| Compound | Theory | Remark | Result |
|---|---|---|---|
| Ta(110) on CaWO4(112) (scheelite structure) | ML-r2SCAN+rVV10 | this method failed a lab check | work of separation 1.6 J/m² |
| glassy Ta0.78Ge0.22O2.39 | ML-r2SCAN with HSE06's shift | a learned potential made the glass; this method failed a lab check | predicted Tauc gap 4.8 eV |